| Compound | Functional | Unrelaxed W_sep [J/m2] |
|---|---|---|
| monolayer ZrS2 on Cu(111) | ML-r2SCAN+rVV10 | 1.16 |
| VN(100)/1L HfS2 contact | ML-r2SCAN+rVV10 | 0.75 |
| NbS2/1L HfSe2 contact | ML-r2SCAN+rVV10 | 0.27 |
| monolayer HfS2 on In(001) | ML-r2SCAN+rVV10 | 0.45 |
| IrO2(110)/1L α-In2Se3 (tetrahedral In down) contact | ML-r2SCAN+rVV10 | 1.08 |
| Ni(100)/1L MoSi2N4 contact | ML-r2SCAN+rVV10 | 0.80 |
| Fe(110)/1L GaS contact | ML-r2SCAN+rVV10 | 1.14 |
| AuAl2(111)/1L Sb2Te3 contact | ML-r2SCAN+rVV10 | 0.79 |
| Pd(111)/1L Bi2Te3 contact | ML-r2SCAN+rVV10 | 1.86 |
| monolayer MoSSe (Se side down) on Td-MoTe2 | ML-r2SCAN+rVV10 | 0.27 |
| AuAl2(111)/1L WSe2 contact | ML-r2SCAN+rVV10 | 0.49 |
| monolayer ZrSe3 on NbC(100) | ML-r2SCAN+rVV10 | 1.17 |